The ML-estimated ΔH_f of BaNaH5SeO7 is generally given as -1.60 eV/atom. So the ML-estimated formation energy of FeBi is 0.20 eV atom⁻¹. Property summary for LiIn5Te8: ML-estimated heat of formation, -0.61 eV/at.. Example 2.3. BaGe0.25Sb0.75Pt has an ML-estimated formation enthalpy of -1.05 eV per atom.